Actually the ML-estimated enthalpy of formation ΔH_f of the strontium cerium yttrium oxide SrCe₀.₈₃Y₀.₁₇O₂.₉₇₅ is -3.53 eV/atom.